A fitted model's guesses for possibly hypothetical materials

We ran ML-r2SCAN+rVV10 on melt-quenched amorphous Si₀.₅₂Al₀.₃₈La₀.₁O₁.₇₆ (remark: a learned potential made the glass) and found that its modulus of elasticity in tension is 83 GPa.
We ran ML-r2SCAN+rVV10 on melt-quenched amorphous Ga₀.₈₃Ti₀.₁₇O₁.₅₈ (remark: a learned potential made the glass) and found that its modulus of elasticity in tension is 113 GPa.